Machine-learning estimates for possibly hypothetical materials (not calculations)

- Sc₃CoC₄ on a BeTe (110) substrate: ML-r2SCAN meta-GGA interface energy -0.09 J/m²
- V₂C on an InAlP₂ (001) substrate: ML-r2SCAN meta-GGA interface energy 1.00 J/m²
- YNi₃ on a 6H-SiC (0001̄) substrate: ML-r2SCAN meta-GGA interface energy 1.06 J/m²
- LaIr₅ on a Ga₂AsP (001) substrate: ML-r2SCAN meta-GGA interface energy -0.57 J/m²
- Er₅Si₃ on a Si (110) substrate, with segregated Ge: ML-r2SCAN meta-GGA interface energy 0.45 J/m²
- Gd on a 6H-SiC (0001̄) substrate: ML-r2SCAN meta-GGA interface energy 0.73 J/m²
- NiAl on Si(001), with segregated O: ML-r2SCAN meta-GGA interface energy 0.23 J/m²
- YIr2 on ZnSe(110): ML-r2SCAN meta-GGA interface energy 0.09 J/m²